Properties predicted by machine learning for real and hypothetical materials.

We ran ML-DFT (r2SCAN) on ZrMn$_4$Rh$_5$ (P4/mmm, No. 123) and found that its ω$_p$ is 3.61 eV. We ran ML-DFT (r2SCAN) on the Sm-Pd-Pb compound SmPd2Pb (Fm-3m) and found that its ω$_p$ is 4.67 eV. When Ba4Zn3B (Pmm2) is calculated with ML-DFT (r2SCAN), the ω$_p$ is 2.30 eV. When Mg4IrPd2 (R-3m) is calculated with ML-DFT (r2SCAN), the ω$_p$ is 4.80 eV. When Na$_2$AuSn$_3$ (P6$_3$/mmc, No. 194) is calculated with ML-DFT (r2SCAN), the ω$_p$ is 2.53 eV. We ran ML-DFT (r2SCAN) on Sc$_2$GeAs$_3$ (Fmmm, No. 69) and found that its ω$_p$ is 3.99 eV. We ran ML-DFT (r2SCAN) on SrRhGe (P2$_1$3, No. 198) and found that its ω$_p$ is 3.28 eV. When Zr$_6$Bi$_2$As (P-62m, No. 189) is calculated with ML-DFT (r2SCAN), the ω$_p$ is 2.16 eV. We ran ML-DFT (r2SCAN) on MnCuAg4 (P4/mmm) and found that its ω$_p$ is 6.81 eV. We ran ML-DFT (r2SCAN) on Ti$_4$Ni$_3$In (Pmm2, No. 25) and found that its ω$_p$ is 2.42 eV. We ran an ML model of the bands' velocities (r2SCAN, with PBEsol's spin-orbit correction) on Bi$_4$Sb$_2$Ir$_3$Pd$_3$ (P-6m2, No. 187) and found that its ħω_p (r²SCAN) is 3.89 eV. We ran ML-DFT (r2SCAN) on Mg4PdAl5 (Pmmm) and found that its ω$_p$ is 6.80 eV.